Values estimated by a neural network for possibly hypothetical materials:

Formula  Space group  Functional  Speed of sound (transverse waves) [km s⁻¹]
Hf5WC6  C2/m  ML-DFT-r2SCAN  4.0
UNi2Ge2  I4/mmm, tetragonal  ML-DFT-r2SCAN  2.3
EuIrH3  Pm-3m  ML-DFT-r2SCAN  2.2
TlZr2(PO4)3  R-3c, rhombohedral  ML-DFT-r2SCAN  3.5
Ti2C6Ge  Fm-3m  ML-DFT-r2SCAN  4.5
Ca4Ag3In  R-3m, rhombohedral  ML-DFT-r2SCAN  2.0
Ca4V(PO4)6  R-3  ML-r2SCAN+U  3.2
La5CoGa4  P4/mmm, tetragonal  ML-DFT-r2SCAN  2.0
Ca4MnZn2Sn2F18  R3, rhombohedral  ML-r2SCAN+U  2.1
CdNi2O3  Immm  ML-DFT-r2SCAN  3.3
Sr3Au4Ga4  Immm, orthorhombic  ML-DFT-r2SCAN  1.6
CaGeSi  R3m, rhombohedral  ML-DFT-r2SCAN  3.6